ML-r2SCAN gives Zr4Fe3 (space group P6/mmm) a plasma frequency ωp of 3.1 eV. ML-r2SCAN gives Pd2Pt2Sn (space group C2/m) a plasma frequency ωp of 5.5 eV. ML-r2SCAN gives Y2AuSi3 (space group Fmmm) a plasma frequency ωp of 3.1 eV. ML-r2SCAN gives TaNiIrPt (space group I-4m2) a plasma frequency ωp of 4.7 eV. ML-r2SCAN gives Mg8Fe3BiIr4O26 (space group Pmn2_1) a plasma frequency ωp of 0.6 eV. ML-r2SCAN gives Ti3VC4 (space group I4/mmm) a plasma frequency ωp of 4.4 eV. ML-r2SCAN predicts that MgNi4Pd (space group F-43m) has a plasma frequency ωp of 4.5 eV. ML-r2SCAN gives ScNi3Ga2 (space group P6/mmm) a plasma frequency ωp of 4.9 eV. ML-r2SCAN gives Zr12Co4Ge7Au (space group P3m1) a plasma frequency ωp of 1.7 eV. ML-r2SCAN gives La6Zn2Ga9Rh4 (space group C2/m) a plasma frequency ωp of 2.8 eV. ML-r2SCAN predicts that La10Y5Ir9 (space group P-42m) has a plasma frequency ωp of 1.9 eV. ML-r2SCAN gives MnNi9Ge2 (space group P4/mmm) a plasma frequency ωp of 3.1 eV. ML-r2SCAN predicts that BaCo6AgPd2 (space group P1) has a plasma frequency ωp of 3.4 eV. ML-r2SCAN gives La2Zn2Pd2PtO10 (space group P4mm) a plasma frequency ωp of 1.4 eV. ML-r2SCAN predicts that La4Al3Zn8Rh (space group Cm) has a plasma frequency ωp of 2.6 eV. ML-r2SCAN predicts that Sc2OsIr3Si4 (space group P-4m2) has a plasma frequency ωp of 4.2 eV. ML-r²SCAN+rVV10 gives Y2VZnRh (space group R3) a plasma frequency ωp of 1.8 eV. ML-r²SCAN+rVV10, from the Fermi surface gives InGe4Te7 (space group P-3m1) a mean intraband plasma frequency of 2.5 eV. ML-r2SCAN gives Ca2InZn2 (space group P2/m) a plasma frequency ωp of 4.5 eV. ML-r2SCAN predicts that MgNbIr (space group P4/nmm) has a plasma frequency ωp of 4.3 eV. ML-r2SCAN predicts that LaCu6AsP2 (space group I4/mmm) has a plasma frequency ωp of 3.4 eV. ML-r2SCAN predicts that ScW2Mn9 (space group C2) has a plasma frequency ωp of 1.2 eV. ML-r2SCAN predicts that Mn2TiCr (space group F-43m) has a plasma frequency ωp of 3.6 eV. ML-r2SCAN predicts that IrY2Rh (space group I4/mmm) has a plasma frequency ωp of 3.8 eV. ML-r2SCAN predicts that V5Rh3 (space group Cmmm) has a plasma frequency ωp of 3.6 eV. ML-r2SCAN predicts that TbRu2Si2 (space group I4/mmm) has a plasma frequency ωp of 4.8 eV. ML-r2SCAN predicts that Y3Al2Ni2PdZn (space group Amm2) has a plasma frequency ωp of 3.8 eV. ML-r2SCAN gives Ag2NbZn6 (space group P6/mmm) a plasma frequency ωp of 4.4 eV. ML-r2SCAN gives Cu3Co4 (space group R-3m) a plasma frequency ωp of 7.0 eV. ML-r2SCAN gives HfBCuZn (space group F-43m) a plasma frequency ωp of 4.6 eV. ML-r2SCAN predicts that Nb14V2Ge16As5N35 (space group Cm) has a plasma frequency ωp of 1.3 eV. ML-r2SCAN predicts that Ca3La2Pd2 (space group C2/m) has a plasma frequency ωp of 2.2 eV.